Machine-learning estimates, not calculations

The As_Ni–V_Ni complex in NiSi2 [Fm-3m] (fluorite-type) was studied in ML-predicted r2SCAN, where its migration energy equals 3.16 eV.
Be in place of one Si atom paired with substitutional Zr on the Si sublattice in α-quartz SiO2 was studied in ML-predicted HSE06, where its defect-pair binding energy for Be_Si(0) + Zr_Si(0) → Be_Si–Zr_Si(0) equals 1.2 eV.
A nearest-neighbor pair of a N vacancy and a S_N substitution in orthorhombic Si2N2O was studied in ML-predicted HSE06 (remark: shallow levels aren't counted), where its transition level for 0/-1 relative to the VBM equals 5.31 eV.
Within ML-predicted HSE06, the 1NN complex of Na at a site normally held by Al with substitutional Sr on the Al site in alpha-Al2O3 [R-3c] (remark: shallow levels aren't counted) is found to have a ε(+1/0) − E_V of 0.95 eV.
Li on Hf's site next to Ti on Hf's site in HfZrO4 [Pc] (an ordered alloy) was studied in ML-predicted HSE06 (remark: shallow levels aren't counted), where its -3/-4 charge-state transition energy above the VBM equals 4.35 eV.
A single P atom replacing Si paired with one Ag atom in place of a host Si atom at nearest-neighbour distance in diamond cubic Si [Fd-3m] was studied in estimated HSE06, where its binding energy (positive if they attract) (Ag_Si(-1) + P_Si(+1) → Ag_Si–P_Si(0)) equals 1.16 eV.
Within surrogate HSE06, the nearest-neighbour configuration of the Na-on-Si substitution and one Fe atom in place of a host Si atom in hafnon, HfSiO4 (remark: shallow levels aren't counted) is found to have a transition level above valence band (+3/+2) of 0.06 eV.
Pd in interstitial configuration in charge state +1 in monoclinic ZrO2 was studied in ML-estimated r2SCAN, where its migration barrier equals 2.77 eV.
Interstitial O next to the Fe-on-In substitution in zinc-blende InP was studied in ML-HSE06, where its pair binding energy at total charge 0 equals 0.24 eV.
Substitutional As on the W site immediately neighbouring one Zn atom in place of a host W atom in bulk 2H-WS2 was studied in ML-HSE06 (remark: shallow levels aren't counted), where its thermodynamic charge transition level (0/-1) from the valence band equals 0.19 eV.
Ti occupying one Zn site in the first coordination shell of substitutional In on the Ga site in crystalline InGaZnO4, with Ga and Zn ordered in rows was studied in surrogate HSE06, where its binding energy for E_F pinned at the conduction band's bottom equals 0 eV.
Se on Si's site next to interstitial Si in 4H-SiC [P63mc] was studied in ML-predicted HSE06, where its complex binding energy, Se_Si(0) + Si_i(0) → Se_Si–Si_i(0) equals 2.68 eV.
A complex of aluminum substituting for gallium and cadmium on the gallium site in β-Ga2O3 [C2/m] was studied in surrogate HSE06 (remark: shallow levels aren't counted), where its energy of the 0/-1 transition above the valence band top equals 0.95 eV.
Within ML-HSE06, the nearest-neighbour pair of the Ti_Zn substitutional defect and a single Al atom replacing Zn in wurtzite ZnO is found to have a complex binding energy with E_F at the valence band's top of -0.92 eV.
Within estimated HSE06, Si on the B site beside Lu replacing a B atom in bulk hexagonal BN is found to have an equilibrium binding energy at the valence band's top of -0.31 eV.
A Nb atom occupying a Mg site beside C replacing a Mg atom in rock-salt MgO was studied in ML-predicted HSE06 (remark: shallow levels aren't counted), where its depth of the +1/0 level below the CBM equals 1.76 eV.
Within ML-predicted HSE06, the Fe_i defect next to the Si-on-Ga substitution in wurtzite GaN (remark: shallow levels aren't counted) is found to have a transition level below conduction band (+3/+2) of 2.85 eV.
Within surrogate HSE06, S on the O sublattice in the first coordination shell of As on the Hf sublattice in ferroelectric orthorhombic HfO2 (remark: shallow levels aren't counted) is found to have a +7/+5 charge-state transition energy above the VBM of 0.5 eV.
Within ML-HSE06, a complex of tin on the germanium site and a V_Si vacancy in SiGe, ordered as zinc blende (the real alloy is random) is found to have a binding energy (positive if they attract) (Fermi level at mid-gap) of 0.71 eV.
Within estimated HSE06, a nearest-neighbor pair of Si substituting for Ge and In at a Ge site in diamond-cubic Ge [Fd-3m] is found to have a binding energy at E_F = the conduction band's bottom of 0 eV.
Within ML-HSE06, substitutional Sn on the C sublattice next to a Cr interstitial in cubic diamond (C) is found to have a binding energy (positive if they attract) (Sn_C(0) + Cr_i(-1) → Sn_C–Cr_i(-1)) of 1.52 eV.
Within ML-r2SCAN, Cl substituting O and migrating via a O vacancy carrying total charge +1 in hexagonal La2O3 is found to have a kinetic barrier to long-range diffusion of 2.5 eV.
Within estimated HSE06, the N_As-Ti_Ga complex in CuAu-type InGaAs2 (an ordered alloy) is found to have an energy lowering upon pairing, N_As(0) + Ti_Ga(+1) + 2 e⁻ → N_As–Ti_Ga(-1) of 0.15 eV.
Within ML-predicted HSE06, Lu on Ti's site next to Nb on Ti's site in rutile TiO2 [P42/mnm] is found to have a complex binding energy for total charge 0 of 0.01 eV.